Estimates, from a fitted model

Columns: ML-estimated energy gap [eV]; ML-estimated rigidity [GPa]; ML-estimated coefficient of thermal expansion [10⁻⁶/K]; ML-estimated enthalpy of formation [eV/atom]
CsTaSe2O7 | 4.50 22.0 19.2 -1.84
SrHgGeS4 (Ama2, orthorhombic) | 3.03 19.6 13.4 -0.99
AlNa3.76O4Rb0.24 | 4.17 28.8 20.0 -2.23
Mg2Ge0.1Si0.9 | 0.80 47.6 13.2 -0.24
Li3SBr | 4.86 23.5 30.5 -1.58
MoSe1.5O0.5 | 1.51 36.2 8.9 -0.99
Sb1.94As0.06Se3 | 1.14 14.4 19.6 -0.25
Ag2Ga2S3Bi2Cl8 | 2.30 10.7 17.5 -0.91
Ga2SiSnS6 | 2.45 18.4 10.4 -0.78
Sm2Tl2PtI12 | 1.64 6.6 29.5 -0.94
Cs2LiScBr6 | 4.56 9.8 35.6 -2.08
SrTl2Se2 | 1.64 15.9 18.9 -1.12
EuBiTe2O9 | 3.06 50.0 8.5 -1.73
Na6Cd9As2O17 | 3.04 32.8 16.2 -1.59
CsMgBi | 0.18 11.9 23.8 -0.57
Rb2VCuI6 | 1.35 7.0 29.4 -1.01
Ca2Al0.03B0.97SbS6 | 2.37 16.5 15.4 -1.17
GaSb0.53As0.47 | 0.79 39.4 6.5 -0.30
AsPRu0.6Co0.4 | 0.55 113 7.9 -0.46
Sr3MgMnP2O11 | 2.42 52 8.9 -2.97
CsSn0.9Ge0.1F3 | 4.15 8.8 27.9 -2.66
Na2SnHgGeSe6 | 2.05 9.9 15.3 -0.61
Tl2ZnGeTe4 | 0.74 11.6 16.8 -0.32
Ca0.4GeCd0.6N2 | 2.67 67 5.6 -0.41